- Si–Al₀.₂₅Ga₀.₇₅As heterointerface on a (110) Si₀.₂₅Ge₀.₇₅ substrate: ML-HSE06 with spin–orbit coupling (remark: this method failed a lab check) Ec(Al₀.₂₅Ga₀.₇₅As) - Ec(Si) 0.57 eV